ZrO2–Ir3Ru interface; ML-r²SCAN (remark: a learned potential made the glass); unrelaxed work of separation 2.03 J/m²